Rough figures, taken from calculations and perturbed at random.

With exchange and correlation described by approximate r2SCAN, the segregation energy (from the interior of Si) for In in place of Ge or Si at the interface of Si0.75Ge0.25 on Si(110) (0.6×10¹⁴ per cm²) (remark: the alloy is an ordered stand-in) is about -0.08 eV.
The entry for an interstitial Li atom at the Si₀.₅Ge₀.₅-on-Ge(001) interface (sheet concentration of 0.78×10¹⁴ atoms/cm²) (remark: the alloy is an ordered stand-in) records the approximate r2SCAN segregation energy (from the interior of Si0.5Ge0.5) as about 0.13 eV.
The segregation energy (from the interior of Ge) that approximate r2SCAN assigns to In substituting for Ge at the interface between GaAs and the Ge(110) substrate (sheet concentration of 1.46×10¹⁴ atoms/cm²) is -0.22 eV.
Approximate r2SCAN | an interstitial Li atom at the GaAs-on-Ge(001) interface (sheet concentration of 0.78×10¹⁴ atoms/cm²) | segregation energy (from the interior of GaAs) | -0.26 eV
Applied to Tl replacing Ge or Si at the interface between Si₀.₇₅Ge₀.₂₅ and the Si(110) substrate (sheet concentration of 0.6×10¹⁴ atoms/cm²) (remark: the alloy is an ordered stand-in), approximate r2SCAN gives the segregation energy (from the interior of Si) as -0.10 eV.
Q: What is the approximate HSE06 segregation energy (from the interior of GaP) for an interstitial F atom at the GaP-on-Si(001) interface (sheet concentration of 1.69×10¹⁴ atoms/cm²)? A: -0.61 eV.
The segregation energy (from the interior of Al0.25Ga0.75N) obtained with approximate r2SCAN for Sc in place of Al or Ga at the interface of Al0.25Ga0.75N on GaN(0001) (2.85×10¹⁴ per cm²) is 0.05 eV.
The approximate HSE06 value of the segregation energy (from the interior of Si0.5Ge0.5) for Te_Ge or Te_Si at the Si₀.₅Ge₀.₅/Ge(001) heterointerface (sheet concentration of 1.55×10¹⁴ atoms/cm²) (remark: the alloy is an ordered stand-in) is about 0.02 eV.
For the segregation energy (from the interior of Al0.5Ga0.5As) of B_Al or B_Ga at the Al₀.₅Ga₀.₅As/GaAs(001) interface (sheet concentration of 0.78×10¹⁴ atoms/cm²), approximate r2SCAN yields -0.1 eV.
Method: approximate HSE06; property: segregation energy (from the interior of Si); structure: Mg in place of Ge or Si at the interface of Si0.5Ge0.5 on Si(001) (1.69×10¹⁴ per cm²) (remark: the alloy is an ordered stand-in); value: about -0.6 eV.
Q: What is the approximate r2SCAN segregation energy (from the interior of Si) for the Ge/Si(111) heterojunction with O incorporated interstitially at the interface (sheet concentration of 1.95×10¹⁴ atoms/cm²)? A: about 0.02 eV.
What does approximate r2SCAN give for the segregation energy (from the interior of GaAs) of C_As or C_P at the In₀.₅Ga₀.₅P/GaAs(001) interface (sheet concentration of 1.56×10¹⁴ atoms/cm²)? -0.04 eV.
The approximate r2SCAN functional places the segregation energy (from the interior of Ge) for C_Ge or C_Si at the Ge/Si₀.₂₅Ge₀.₇₅(001) heterointerface (sheet concentration of 1.59×10¹⁴ atoms/cm²) (remark: the alloy is an ordered stand-in) at about -0.1 eV.
Modelling the Si/Si₀.₇₅Ge₀.₂₅(001) heterostructure with B replacing an interfacial Ge or Si atom (sheet concentration of 1.66×10¹⁴ atoms/cm²) (remark: the alloy is an ordered stand-in) with approximate HSE06, one finds that the segregation energy (from the interior of Si0.75Ge0.25) is 0.00 eV.
In the case of the chlorine interstitial at the interface between AlN and the GaN(0001) substrate (sheet concentration of 2.85×10¹⁴ atoms/cm²), the segregation energy (from the interior of GaN) from approximate r2SCAN is about -0.22 eV.
